Output of a DFT surrogate for materials that may not exist

crystal & space group & method & result \\
\hline
La2Mn7Al3 & P2/m & ML-r2SCAN & imaginary part of the interband dielectric function at 1.25 eV 30.0 \\
Er2Co(SO4)2(TeO3)2 & P-1 & ML-r²SCAN+U and HSE06 & highest infrared-active longitudinal optical mode frequency 1242 1/cm \\